Properties predicted by machine learning for real and hypothetical materials (not calculations).

With ML-r2SCAN, we obtain for MgGeAs in Pmmm an intensity reflection coefficient at 633 nm of 30.2 %.
Calculations on Ho2HfS5 in Pnma with ML-r2SCAN yield a phonon free energy F_ph(1000 K) of -356 meV atom⁻¹.